Estimates, from a fitted model

compound | ML-estimated Young's modulus [GPa]
As8C9Mo2N = 36.2
C<sub>2</sub>SiZr<sub>3</sub> = 298
Ti<sub>1.7</sub>Bi<sub>2.3</sub> = 79
In(FeB)2 = 220
BrClMn = 26.7
CoH = 250
Y<sub>1.88</sub>Sm<sub>0.12</sub>CoGa<sub>8</sub> = 126
Im-3m Mo<sub>0.89</sub>Pd<sub>0.11</sub> = 272
Pm-3n Sr<sub>8</sub>Al<sub>16.84</sub>Ge<sub>29.16</sub> = 80
Er<sub>2</sub>Fe<sub>3</sub>Ge<sub>3</sub> = 135
C2MgSm2 = 122
Mn5.4Fe0.6N5.4 = 223
Rh<sub>6</sub>Ti<sub>7</sub> = 177
Ta<sub>0.43</sub>Pd<sub>2.57</sub> = 220
FeOP = 349
B<sub>4</sub>Fe<sub>2</sub>Re = 416
Ti<sub>3</sub>Si<sub>0.9</sub>Ge<sub>0.1</sub>C<sub>2</sub> = 335
Zr<sub>2</sub>Al<sub>0.21</sub>Sn<sub>0.79</sub>C = 210
Co<sub>7</sub>Fe<sub>2</sub>MgO<sub>4</sub>Y<sub>6</sub> = 136
Ba<sub>2</sub>Nb<sub>2</sub>O<sub>10</sub>W = 111
Pt<sub>0.93</sub>Sb<sub>0.07</sub> = 143
AlCuB3 = 267
Tb<sub>0.04</sub>Ti<sub>0.96</sub>C<sub>0.98</sub> = 435
Bi<sub>7</sub>Ni<sub>12</sub>Sc<sub>2</sub> = 116
Ge2Se3 = 30.8
Nb<sub>3.22</sub>Co<sub>9.78</sub> = 265
Cu<sub>2.7</sub>S<sub>0.3</sub>N = 93
La<sub>0.24</sub>Ho<sub>2.76</sub>NbO<sub>7</sub> = 195
Ta<sub>1.84</sub>Sc<sub>1.16</sub> = 109
C<sub>3</sub>PPd<sub>2</sub>V<sub>2</sub> = 220
K11Ga5F26 = 38.6
B<sub>3</sub>Dy<sub>2</sub>Si<sub>2</sub> = 237